Output of a DFT surrogate for real and hypothetical materials (not first-principles results)

When Y3Ag2Zn7 [P-3m1, No. 164] is calculated with ML-r2SCAN meta-GGA, the formation energy is -0.3 eV/atom.
When Rb2AuSn [I-4c2, No. 120] is calculated with ML-r2SCAN meta-GGA, the formation energy is -0.3 eV/atom.
We ran ML-r2SCAN meta-GGA on Ti4NbC4N [C2/m] and found that its formation energy is -1.2 eV/atom.
When Ho5PdBi2 [Pnma, No. 62] is calculated with ML-r2SCAN+rVV10, the formation energy is -0.8 eV/atom.
When Na8Ta9N18 [C2/m] is calculated with ML-DFT (PBEsol), the formation energy is -1.0 eV/atom.
When CsBiTeO6 [P312, No. 149] is calculated with ML-r2SCAN+rVV10, the formation energy is -1.2 eV/atom.
When K4Al3HF12 [Pm, No. 6] is calculated with ML-r2SCAN meta-GGA, the formation energy is -3.4 eV/atom.
We ran ML-r2SCAN meta-GGA on Zr3RuC [P4/mmm, No. 123] and found that its formation energy is -0.6 eV/atom.